intermetallic Mn3Zn19Ag2Au18 (R-3m, No. 166) by ML-r2SCAN -> ω_p 5.79 eV
At4Ca5Si (I4/m, No. 87) by ML-r2SCAN+rVV10 -> estimated bandgap 0.03 eV
ZnO/AlxGa1−xN (x = 0.3125) interface, strained to GaN (0001) by ML-HSE06 + spin-orbit coupling (remark: this method failed a lab check) -> ΔE_c (Al0.3125Ga0.6875N relative to ZnO) 0.73 eV
Ba24O40Si7Ti (I-4m2, No. 119) by ML-r2SCAN (remark: without LO-TO splitting) -> ω_max(Γ) 924 cm⁻¹
Al (110)/TiSi2 (021) (Cmcm) interface by ML-r2SCAN+rVV10 (remark: this method failed a lab check) -> interface separation energy 2.01 J/m2
CsCaPO4 (cesium calcium phosphate) (I-4, No. 82), (110) surface plane by ML-r2SCAN -> surface formation energy 0.48 J/m2
WSe2 (P63/mmc), Te on Se's site by an ML model of the study of a defect (r2SCAN+rVV10, against HSE06's band edges) (remark: further charges may be stable) -> energy of formation of the defect with the Fermi energy at the gap centre, in the growth limit that favours it 0.15 eV
LiY2S3 (lithium yttrium sulfide) (C2/m, No. 12), (11-2) surface plane by ML-PBEsol -> surface formation energy 0.60 J/m2
amorphous Sb37S40Te23 by ML-r2SCAN with HSE06's shift (remark: a learned potential made the glass; this method failed a lab check) -> estimated Tauc bandgap E_g 1.13 eV
intermetallic TaPd9Al2 (P4/mmm, No. 123) by ML-r2SCAN -> estimated bandgap 0.00 eV
Nb3V3CrO14 (niobium vanadium chromium oxide) (P1, No. 1) by ML-r2SCAN+U -> estimated bandgap 0.74 eV
β-Al0.75In0.5Ga0.75O3/β-Al0.75In0.25GaO3 on β-Al0.5Ga1.5O3(001) by an ML model of a dielectric-dependent hybrid + spin-orbit coupling (remark: this method failed a lab check) -> ΔE_v (β-Al0.75In0.5Ga0.75O3 relative to β-Al0.75In0.25GaO3) 0.18 eV
Sr-terminated SrHfO3 (010) with a Cd (0001) overlayer by ML-r2SCAN+rVV10 (remark: this method failed a lab check) -> work of interfacial separation per unit area 0.66 J/m2
CoIrO3 (Pnma) by ML-r2SCAN, quasi-harmonic to first order -> mean linear thermal expansion coefficient at 300 K from r2SCAN 7.1 ppm/K
amorphous AlTbSe3/4H-SiC interface by ML-r2SCAN with hybrid band edges (remark: a learned potential made the glass; this method failed a lab check; 4f levels left out) -> conduction band offset (CBO, barrier for electrons) 0.45 eV
amorphous Si87N13 at 2.444 g/cm³ by ML-r2SCAN+rVV10 (remark: a learned potential made the glass) -> tensile modulus 129 GPa